Estimates, from a fitted model

# ML-estimated Debye temperature [kelvin]; ML-estimated highest optical phonon frequency [THz]; ML-estimated volume per atom [Å^3]; ML-estimated bulk modulus [GPa]
ErRe2SiC 318 21.6 15.08 201
Nb0.6Ti0.4 240 7.80 17.79 138
TmCuAl 305 8.78 18.52 92
Te2WO7 (P21/c) 263 28.4 14.62 40.8
YIrOs 278 7.53 17.75 216
C2FeTm (#38) 449 30.5 11.76 166
NaFe0.2Cu0.8As 248 7.79 19.64 44.1
Ni2PdCS15 226 28.9 23.0 17.0
LuTlB4 413 28.4 11.54 157
La3Mg6Be2FeNi3 263 11.8 20.1 59
ZrGe2Sn 331 7.36 19.79 98
LuPtAl (#216) 222 8.86 18.66 130
In2Hg2O7 279 21.1 13.49 136
Mg6ZrGe4 408 8.94 20.2 65
Hf0.9Ni2Sn2.1 291 7.96 17.20 134
Na3In0.8As0.2S4 249 12.0 22.9 27.6
ZrSc 296 5.65 23.9 70
Cs2TeSe2 136 6.55 39.3 15.6
F2OSb2Sr2W2 232 15.1 19.59 74
Ni6Cr6Si 496 10.9 11.63 202
Cu0.94Fe0.1Si1.93 499 13.3 15.04 114
K0.95Ni1.86Te0.3Se1.7 199 7.83 21.0 37.5
Sr2LiTlGe2 235 8.92 25.7 43.2
La3B4Pd4 280 20.4 16.62 120
Ni0.85V2Se3.96S0.04 275 9.31 17.80 83
Ti0.53W0.47B2 823 26.6 8.40 284
AgBi 120 3.59 24.7 49.6
As0.09O0.91 224 43.3 15.95 10.7
GaRh2Se4 249 8.34 19.82 90
Ti1.53Ni2Sn1.47 355 8.69 15.70 141
Mn2.15Pt0.25B2Ir4.75 (#127) 308 15.0 12.33 270
V7Fe3B8 827 23.1 9.33 260